Machine-learning estimates, not calculations

According to estimated r²SCAN+rVV10, Cmcm YSi(010) on Cmcm ZrSi2(021) has a work of separation per unit area of 2.1 J m⁻². According to estimated r²SCAN+rVV10, Pm3̄m VTc(110) on a Pm3̄m YZn(100) substrate has a work of separation per unit area of 3.5 J m⁻². According to estimated r²SCAN+rVV10, P4/nmm LaOBr(001) on a P2₁/m ZrSe₃(001) substrate has a work of separation per unit area of 0.2 J m⁻². According to estimated r²SCAN+rVV10, P4/mmm NbIr(101) on a P3̄m1 HfS₂(0001) substrate (remark: this method failed a lab check: work of separation) has a work of separation per unit area of 1.2 J m⁻². According to estimated r²SCAN+rVV10, Pm-3m Sr3SnO(100) on I4/mcm Fe2B(101) has a work of separation per unit area of 1.9 J m⁻². At the estimated r²SCAN+rVV10 level, Fm3̄m CoSi₂(111) on an I4/mmm VNi₃(112) substrate shows a work of separation per unit area of 4.2 J m⁻². According to estimated r²SCAN+rVV10, P6₃/mmc Ti₂AlC(0001) on an Im3̄m V(111) substrate has a work of separation per unit area of 4 J m⁻². At the estimated r²SCAN+rVV10 level, P6₃/mmc WSe₂(0001) on a P4̄3m Cu₃NbSe₄(110) substrate shows a work of separation per unit area of 0.4 J m⁻². According to estimated r²SCAN+rVV10, Pm3̄m TmMg(110) on a Fm3̄m LaMg₃(110) substrate has a work of separation per unit area of 2 J m⁻². At the estimated r²SCAN+rVV10 level, I4/mmm Pa(110) on a P6₃/mmc Nb₂GaC(0001) substrate shows a work of separation per unit area of 4.4 J m⁻². At the estimated r²SCAN+rVV10 level, P63/mmc Ru2B3(10-10) on Pnma Cr3C2(101) shows a work of separation per unit area of 5.3 J m⁻². According to estimated r²SCAN+rVV10, P6/mmm ZrB₂(101̄1) on a Fm3̄m HfC(100) substrate has a work of separation per unit area of 2.6 J m⁻².